Approximate values from a learned model

[ML-r2SCAN+rVV10] CrNbSe5 (space group P21/m): largest atomic magnetic moment = 2.8 Bohr magnetons
[ML-r2SCAN meta-GGA] TiNi3Ge2 (space group C2/m, monoclinic): largest atomic magnetic moment = 0.39 Bohr magnetons
[ML-r2SCAN meta-GGA] Na7CuCr8Hf8S32 (space group Fmm2, orthorhombic): largest atomic magnetic moment = 2.8 Bohr magnetons
[ML-r2SCAN+D4] NaNiUS3 (space group Cmcm): largest atomic magnetic moment = 1.8 Bohr magnetons
[ML-r2SCAN+U] BaCr2TeO6 (space group R-3, rhombohedral): largest atomic magnetic moment = 2.5 Bohr magnetons
[ML-r2SCAN meta-GGA] MnNbGa (space group Pnma, orthorhombic): largest atomic magnetic moment = 3.4 Bohr magnetons
[ML-r2SCAN+U] Ba2BiCoO5 (space group I4/mmm, tetragonal): largest atomic magnetic moment = 2.8 Bohr magnetons
[ML-r2SCAN+U] Ba6MgCo2MoO14 (space group P4/n): largest atomic magnetic moment = 1.7 Bohr magnetons
[ML-r2SCAN+U] Mn24Si8O32IF15 (space group I2_12_12_1, orthorhombic): largest atomic magnetic moment = 4 Bohr magnetons
[ML-r2SCAN meta-GGA] Zr2Ru3Ge (space group P6_3/mmc, hexagonal): largest atomic magnetic moment = 0.5 Bohr magnetons
[ML-r2SCAN meta-GGA] Li7La9Ru3O21 (space group Cmc2_1, orthorhombic): largest atomic magnetic moment = 0.7 Bohr magnetons
[ML-r2SCAN meta-GGA] Mn2PtRhTe2 (space group P-4m2): largest atomic magnetic moment = 4 Bohr magnetons